Output of a DFT surrogate:

crystal; space group; theory; incompressibility [GPa]
trigonal Ti9Te2N8; P-3m1; ML-r²SCAN; 133
triclinic Ca5Nb3O12; P-1; ML-r²SCAN; 133
Hf3Ta14Ti7; R3m; ML-r²SCAN; 154
tetragonal Ca3Ag2Au; P4/mmm; ML-r²SCAN; 45.4
hexagonal V2W4Ru2C5; P-6m2; ML-r²SCAN; 354
orthorhombic GdTiPd6; Amm2; ML-r2SCAN+rVV10; 162
orthorhombic La2PtSi; Amm2; ML-LDA; 83
tetragonal TaMoSe; P4/nmm; ML-GGA-PBEsol; 82
tetragonal CaGe2As2; P42mc; ML-r2SCAN+D4; 53
rhombohedral Sc5B4N2H2; R3m; ML-r²SCAN; 172
PbZrO4; P2/c; ML-r²SCAN; 157
tetragonal Fr2ScBr5; P4/mmm; ML-r2SCAN+rVV10; 15.2
triclinic Ti4TaP4Sb3O24; P-1; ML-r2SCAN+U; 61
Ni7Sn; Fm-3m; ML-GGA-PBEsol; 207
triclinic CaMgAl4Te8; P-1; ML-r2SCAN+rVV10; 25.2
BaAcAg2; Fm-3m; ML-r²SCAN; 35.7